Surrogate-model predictions

ML-r2SCAN+rVV10 predicts that a cubic NiAl(111)/trigonal CaZn2As2(0001) junction (remark: this method failed a lab check: work of separation) has a work of separation of 2.64 J/m². ML-r2SCAN+rVV10 gives CoAl(110)/ZnF2(110) (remark: this method failed a lab check: a work of adhesion's change between two substrates) a work of separation of 0.73 J/m². ML-r2SCAN+rVV10 predicts that a body-centered tetragonal In(110)/cubic ScN(100) junction (remark: this method failed a lab check: work of separation) has a work of separation of 0.91 J/m². ML-r2SCAN+rVV10 predicts that a fcc Co(111)/trigonal SrMg2Bi2(10-11) junction (remark: this method failed a lab check: work of separation) has a work of separation of 1.49 J/m². ML-r2SCAN+rVV10 gives Pm-3m HoTl(100) on Fm-3m LuS(100) a work of separation of 2.04 J/m². ML-r2SCAN+rVV10 predicts that a tetragonal Fe2B(001)/rhombohedral MgPdF6(01-12) junction (remark: this method failed a lab check: work of separation) has a work of separation of 3 J/m². ML-r2SCAN+rVV10 predicts that an α-Nd2S3(101)/rhombohedral RbNdSe2(10-11) junction has a work of separation of 0.68 J/m². ML-r2SCAN+rVV10 predicts that a hexagonal La(0001)/fcc Al(100) junction has a work of separation of 2.29 J/m². ML-r2SCAN+rVV10 predicts that Pb(001)/corundum-structured In2O3(11−20) (remark: this method failed a lab check: a work of adhesion's change between two substrates) has a work of separation of 0.76 J/m². ML-r2SCAN+rVV10 predicts that Fm-3m LaH2(111) on I4/mmm Y2BiO2(101) has a work of separation of 1.66 J/m². ML-r2SCAN+rVV10 gives a rock-salt TbAs(100)/orthorhombic Cu3Sn(001) junction a work of separation of 1.16 J/m². ML-r2SCAN+rVV10 gives a cubic ZrIr3(100)/stannite Cu2CdGeTe4(001) junction (remark: this method failed a lab check: work of separation) a work of separation of 2.82 J/m². ML-r2SCAN+rVV10 predicts that a cubic SnF3(100)/hexagonal MoTe2(0001) junction has a work of separation of 0.16 J/m². ML-r2SCAN+rVV10 predicts that an antifluorite Rh2P(111)/orthorhombic Rb2Se3(110) junction (remark: this method failed a lab check: work of separation) has a work of separation of 0.82 J/m². ML-r2SCAN+rVV10 gives Pm-3m Pd3Sn(111) on R-3c NaNO3(0001) (remark: this method failed a lab check: work of separation) a work of separation of 0.44 J/m². ML-r2SCAN+rVV10 gives P-3m1 Nd2O3(0001) on Fm-3m Li2S(111) a work of separation of 1.37 J/m². ML-r2SCAN+rVV10 gives a tetragonal NbTe4(111)/bcc W(110) junction a work of separation of 2.58 J/m². ML-r2SCAN+rVV10 predicts that a tetragonal Hf5Te4(110)/tetragonal CuGaS2(110) junction (remark: this method failed a lab check: work of separation) has a work of separation of 0.8 J/m². ML-r2SCAN+rVV10 predicts that a cubic LaH2(110)/cubic Ni3Ge(110) junction has a work of separation of 2.52 J/m². ML-r2SCAN+rVV10 gives a fcc Pt(110)/MAX-phase Ti2AlN(0001) junction a work of separation of 6.05 J/m². ML-r2SCAN+rVV10 predicts that Ag(001) on NiSi(111) (MnP structure) (remark: this method has passed no lab check, and failed one on pairs that react) has a work of separation of 2.18 J/m². ML-r2SCAN+rVV10 gives F-43m BP(100) on P63mc BeO(11-20) a work of separation of 1.43 J/m². ML-r2SCAN+rVV10 gives a hexagonal Hf5Si3(0001)/hexagonal AuSn(0001) junction a work of separation of 3.75 J/m². ML-r2SCAN+rVV10 gives a β′-NbRu(101)/tetragonal BaHI(001) junction (remark: this method failed a lab check: work of separation) a work of separation of 0.83 J/m². ML-r2SCAN+rVV10 gives P63/mmc MnAs(10-11) on Cmcm BaPdS2(110) (remark: this method failed a lab check: work of separation) a work of separation of 1.04 J/m². ML-r2SCAN+rVV10 predicts that a D03 LaMg3(111)/MoSi2-type TaNi2(001) junction has a work of separation of 3.29 J/m².